Rough figures, taken from calculations and perturbed at random

formula	symmetry	system	theory	remark	result
β-Ga2O3	-	V_O–Zn_Ga pair	approximate HSE	-	pair binding energy for Zn_Ga^- + V_O^2+ -> (Zn_Ga-V_O)^+ (positive if bound) 1.52 eV
α-quartz SiO2	#154	Br_i diffusion, 1- charge state	approximate r²SCAN	The lowest form's or the saddle's largest moves, in the smaller cell and then in HSE06, add up to over 0.8 Å, so HSE06's value is less sure	[0 0 1] migration barrier 0.12 eV
corundum (Al2O3)	-	V_O–C_O pair	approximate HSE	C_O–v_O(+4) may not be converged	(4+/2+) thermodynamic transition level above the valence band edge 2.17 eV
β-Si3N4	-	Hf_Si–Al_Si pair	approximate HSE	-	pair binding energy for Al_Si^- + Hf_Si^0 -> (Al_Si-Hf_Si)^- (positive if bound) -0.15 eV
Hf1 O2	#29	H_i–Ta_Hf pair	approximate HSE	-	pair binding energy for Ta_Hf^+ + H_i^+ -> (Ta_Hf-H_i)^2+ (positive if bound) -0.24 eV
monoclinic ZrO2	P21/c	Ti on Zr's site next to interstitial F	approximate HSE	Ti_Zr–F_i can rearrange into a lower defect	(-/2-) thermodynamic transition level above the valence band edge 3.56 eV
4H-SiC	P63mc	Al on Si's site next to interstitial C	approximate HSE	-	pair binding energy for E_F = E_v + E_g/2 (positive if bound) 1.16 eV
HfZrO4	Pc	Sr on Hf's site next to Sr on Hf's site, an ordered alloy	approximate HSE	the host may rearrange around Sr_Hf–Sr_Hf(0)	(0/2-) thermodynamic transition level above the valence band edge 1.37 eV
hexagonal GaN	-	C_Ga–As_N pair	approximate HSE	As_N–C_Ga(+1) can rearrange into a lower defect; As_N–C_Ga can rearrange into a lower defect	pair binding energy for As_N^0 + C_Ga^+ -> (As_N-C_Ga)^+ (positive if bound) 1.75 eV
wurtzite AlN	-	Y_Al–O_N pair	approximate HSE	-	pair binding energy for O_N^+ + Y_Al^0 -> (O_N-Y_Al)^+ (positive if bound) 0.56 eV